Task: estimate the ML-r2SCAN+rVV10 with HSE06 band edges result for R32 Ni3S2(21-31) on Amm2 KNbO3(010) (remark: this method failed a lab check).
Answer: n-type Schottky barrier height -0.04 eV

Q: What does ML-r²SCAN give for V18Cr10Ir3Ru in Amm2?
A: The E_f is -0.19 eV per atom.

Q: What does ML-r²SCAN give for Sr2Ge3O8 in P63mc?
A: The high-frequency relative permittivity is 3.37.

Q: What does ML-r2SCAN and r2SCAN+rVV10 give for Ba2CaAsP in Cmc21?
A: The high-frequency relative permittivity is 7.27.

Task: estimate the ML model of a dielectric-dependent hybrid + spin-orbit coupling result for the junction between PbZrO3 and LaScO3, coherently strained to (001)-oriented BaSn0.5Ge0.5O3 (remark: this method failed a lab check).
Answer: conduction band discontinuity ΔEc (positive if higher in the second layer) 2.01 eV

Task: estimate the ML-r2SCAN+rVV10 with HSE06 band edges result for Sb2Te3 monolayer/ZrSiTe (remark: this method failed a lab check).
Answer: n-type Schottky barrier height 0.39 eV

Task: estimate the ML-HSE06 result for Se on Sb's site in Mg2SnGeSb4 in I-4 (remark: further charges may be stable).
Answer: charge-state transition level (+/0) referenced to the VBM 0.63 eV

Q: What does ML-r2SCAN+U give for SrLaIrVO6 in Pc?
A: The B0 is 187 GPa.

Task: estimate the ML-PBE0 result for CsTlTi2O6 in R-3.
Answer: high-frequency relative permittivity 3.62

Q: What does ML-r²SCAN give for Ta2Rh3 in I4/mmm?
A: The estimated VBM–CBM gap is 0.00 eV.

Q: What does ML-r²SCAN give for the Y4HfNb2O12 (20-1) surface in C2/m?
A: The valence band maximum below the vacuum level is 3.76 eV.

Q: What does ML-HSE06 + spin-orbit coupling give for the junction between InxAl1−xAs (x = 0.4375) and AlAs1−xSbx (x = 0.1875), coherently strained to (110)-oriented InP (remark: this method failed a lab check)?
A: The conduction band discontinuity ΔEc (positive if higher in the second layer) is 0.23 eV.

Task: estimate the ML-r2SCAN with HSE06 band edges result for an AuGa/InAlAs2(001) Schottky junction (remark: this method failed a lab check).
Answer: n-type Schottky barrier height 0.68 eV

Q: What does ML-r2SCAN with hybrid band edges give for amorphous Be0.7La0.3O1.15 on 4H-SiC (remark: a learned potential made the glass; this method failed a lab check)?
A: The electron barrier height is 1.11 eV.

Task: estimate the ML-r2SCAN+rVV10 with HSE06 band edges result for lithium niobate-structured LiTaO3(10−10) covered by TiN(001).
Answer: n-type Schottky barrier height 0.69 eV

Task: estimate the ML-HSE06 result for ordered In0.4Al0.6As in Imm2.
Answer: high-frequency relative permittivity 9.2